formula	functional	specific interface energy γi [J/m^2]
Pt2Ge on GaN(10-10)	ML-r²SCAN	1.1
Be₅Au/Si (100) stack	ML-r²SCAN	1.1
Hf5Si3 on Si(110), with segregated Pt	ML-r²SCAN	0.3
ZrIr₃/CdZnTe₂ (001) stack	ML-r²SCAN	0.9
PtSb/AlP (110) stack	ML-r²SCAN	0.6
Mg2Cu on InAlP2(001)	ML-r²SCAN	0.0
CuAl/InGaAs₂ (110) stack	ML-r²SCAN	1.0
AuIn₂/In₂AsP (001) stack	ML-r²SCAN	0.7
VNi2 on c-BN(110)	ML-r²SCAN	3.7
NbRh₃/diamond (111) stack	ML-r²SCAN	3.7
YGa₆/AlN (0001) stack	ML-r²SCAN	1.5
Ag on GaN(000-1)	ML-r²SCAN	1.7
LaOs₂/Si (111) stack, with Er segregated at the interface	ML-r²SCAN	-1.1
PtSi/AlSb (001) stack	ML-r²SCAN	0.3
NiSi/α-Ga₂O₃ (0001) stack	ML-r²SCAN	-0.4
MgAu on GaAs(110)	ML-r²SCAN	0.7